Machine-learning estimates, not calculations

monoclinic HfO2 [P21/c], Cd on Hf's site next to Nb on Hf's site by surrogate HSE => binding energy (positive if they attract) (Cd_Hf(-2) + Nb_Hf(+1) → Cd_Hf–Nb_Hf(-1)) 0.69 eV
Si (silicon), nearest-neighbor V_Si–Na_i pair by ML-estimated HSE (remark: shallow levels aren't counted) => transition level above valence band (+1/0) 0.23 eV